Formula  Symmetry  Case  Functional  Remark  Result
triclinic NdTb7PN7  No. 2  -  ML-r2SCAN  without LO-TO splitting  highest zone-center phonon frequency 547 cm-1
tetragonal ZnCdGeS4(100) surface  No. 82  from the bulk band edges  ML-HSE06  -  ionization energy 7.56 eV
ZnBeSi2N4  I-4  V on Be's site  ML-DD-RSH-CAM  further charges may be stable  transition level above valence band (+1/0) 3.68 eV
C9H19O4PSi  P21  -  ML-r²SCAN+rVV10  -  bulk modulus 10.8 GPa
orthorhombic nickel pyrophosphate  No. 43  -  ML-r²SCAN+U  -  bulk modulus 127 GPa
B1 LaBi(100)/orthorhombic ZnAs(010)  -  -  ML-r²SCAN+rVV10  this method failed a lab check  work of separation 0.72 J/m²
trigonal ordered Cd0.5Zn0.5Te  No. 156  cadmium-site indium, in the growth limit that most favours this defect  ML-r²SCAN+rVV10 with HSE06 band edges  further charges may be stable  formation energy with Fermi level in mid gap 0.14 eV
WMo electrode on amorphous ZrO2  -  -  ML-r2SCAN  a learned potential made the glass  unrelaxed work of separation 2.96 J/m²
V6AgAl  Pm-3  -  ML-r2SCAN  -  plasma frequency 1.92 eV
ZnS0.25Se0.4375Te0.3125/Ge on GaAs(001)  -  -  ML-HSE06+SOC  this method failed a lab check  electron barrier from the first layer into the second -0.16 eV
LaMg5Ge2  Immm  -  ML-HSE06  -  estimated band gap 0.00 eV
tetragonal MoTi4Se4(310) surface  No. 87  -  ML-PBEsol  -  work function 3.58 eV
monoclinic BeTlLiF4  No. 11  -  ML-r²SCAN+rVV10  -  hole mass 2.02 m_e
tetragonal La15Sb3Pt4Rh2(110) surface  No. 140  -  ML-r2SCAN  -  work function 2.84 eV
monoclinic Nb8Zr  No. 12  -  ML-r2SCAN  -  bulk modulus 158 GPa
a-Si-Se-Nb (34 at.% Se and 22 at.% Nb, balance Si)  -  -  ML-r²SCAN+rVV10  a learned potential made the glass  Young's modulus 61 GPa
hexagonal ordered Cs2K0.5Na0.5Sb  No. 187  -  ML-r²SCAN+rVV10  -  mean electron effective mass 0.204 m_e
Ca2SnS4  I-42d  Sn on Ca's site, in the growth that favours it most  ML-r²SCAN with HSE06 band edges  further charges may be stable  formation energy with Fermi level in mid gap 0.45 eV
Ti3Cu4 on AlN(10-10)  -  -  ML-r2SCAN  -  interface energy 1.60 J/m²
amorphous tantalum lanthanum germanium oxide (Ta0.59La0.38Ge0.03O2.105)  -  -  ML-r2SCAN  a learned potential made the glass  static dielectric constant 20.0
amorphous Ta64Pb36 oxide  -  -  ML-r²SCAN with HSE06's shift  a learned potential made the glass; this method failed a lab check  estimated Tauc gap 4.16 eV
monoclinic CdRa3K2SbH7  No. 11  -  ML-r2SCAN  -  estimated band gap 1.70 eV
tetragonal ordered Ba0.5Sr0.5IrO3  No. 119  oxygen vacancy diffusion, path: the easiest  ML-r²SCAN on a learned potential's paths  -  migration barrier 1.82 eV
hexagonal Ga2ZnZr6(10-10) surface  No. 189  -  ML-r2SCAN  -  surface energy 1.81 J/m2
hexagonal ruthenium  No. 194  Co at infinite dilution  ML-r2SCAN  -  heat of solution from its element 0.57 eV
tetragonal ordered Rb0.8K0.2F  No. 79  -  ML-r2SCAN  -  mean electron effective mass 0.51 m_e
a-Te-Se-As-Si (30 at.% Se, 22 at.% As and 8 at.% Si, balance Te)  -  -  ML-HSE06  a learned potential made the glass  estimated gap without tail states 1.70 eV
monoclinic TcNa3N3(001) surface  No. 14  -  ML-r2SCAN  -  surface energy 0.59 J/m2
monoclinic Cd2ZnTlCaI6Br3  No. 5  -  ML-HSE06  -  estimated band gap 3.78 eV
orthorhombic GaNaRb2Cl3F21  No. 70  -  ML-r²SCAN0  -  electronic permittivity 2.03
orthorhombic Cr3CeCsO10  No. 62  -  ML-HSE06  -  estimated band gap 2.29 eV
cubic ZnP  No. 225  -  ML-r2SCAN  -  shear modulus 28.4 GPa